triclinic BeMo3Se4 [P1, no. 1], (1-32)-oriented surface, from the bulk band edges by ML-r²SCAN => ionization energy 5.36 eV
Hf3Au/amorphous Al2O3 by ML-r²SCAN (remark: a learned potential made the glass; this method failed a lab check) => effective work function 3.72 eV
orthorhombic HfTi2O6 [Fddd, no. 70], Pm_Hf, at the chemical potential limit most favorable to the defect by ML-r²SCAN with HSE06 band edges (remark: further charges may be stable) => formation energy (EF = Eg/2) 1.60 eV
tetragonal Ca2CuScO3Se [P4/nmm, no. 129], (001)-oriented surface, from the bulk band edges by ML-HSE => ionization energy 5.45 eV
orthorhombic ScAsS3 [Pnma, no. 62], Te_As by ML-HSE (remark: further charges may be stable) => (+1/0) thermodynamic transition level above the valence band edge 1.01 eV
In0.4375Al0.3125Ga0.25P/In0.4375Al0.0625Ga0.5P heterostructure on GaAs0.75Sb0.25(110) by ML-HSE06 + SOC (remark: this method failed a lab check) => valence-band edge of In0.4375Al0.3125Ga0.25P above that of In0.4375Al0.0625Ga0.5P -0.14 eV
Ba0.4Ta0.23Si0.37 amorphous alloy by ML-r²SCAN (remark: a learned potential made the glass) => ΔEf -0.23 eV/atom
cubic ordered AlSb0.75As0.25 [P-43m, no. 215], Ti_Al by ML-r²SCAN+rVV10 with HSE06 band edges (remark: further charges may be stable) => (+1/0) thermodynamic transition level above the valence band edge 0.31 eV
In0.9375Ga0.0625As0.6875P0.3125/Cd0.0625Mg0.9375S0.8125Te0.1875 on InAs(001) by ML-HSE06 + SOC (remark: this method failed a lab check) => valence-band edge of In0.9375Ga0.0625As0.6875P0.3125 above that of Cd0.0625Mg0.9375S0.8125Te0.1875 1.06 eV
a-Ta0.14Ge0.3Se0.56 by an ML model of a learned potential => mass density 4.95 g/cm3
CaAg2F8 [I422] by ML-r²SCAN => static dielectric constant ε0 5.13
C2/c Y2GeO5(20-1) on P21/c La2Si2O7(011) by ML-r²SCAN+rVV10 with HSE06 band edges => valence-band edge of Y2GeO5 above that of La2Si2O7 -0.23 eV
cubic ZrCoNiZn [F-43m, no. 216] by ML-r²SCAN => formation enthalpy -0.32 eV/atom
cubic Ti3Ga [Pm-3n, no. 223], (210)-oriented surface by ML-GGA-PBEsol => workfunction 4.01 eV
cubic Sc12Ni6Ge [Im-3, no. 204] by ML-r²SCAN => elastic shear modulus 33.1 GPa
R-3m CdCl2 (0001) deposited on I-43d Bi4Ge3O12 (100) by ML-r²SCAN+rVV10 with HSE06 band edges => valence-band edge of CdCl2 above that of Bi4Ge3O12 -0.90 eV